Values estimated by a neural network for real and hypothetical materials (not calculations).

With ML-r2SCAN+rVV10, we obtain for C₆H₁₀Cl₄N₂Te (space group P2₁/c, no. 14) a cohesive energy with SOC of 4.0 eV per atom.